Within ML-r2SCAN and r2SCAN+rVV10, CaZn4Cd3Te8 in I4/mmm, #139 is found to have an electronic permittivity of 8.7.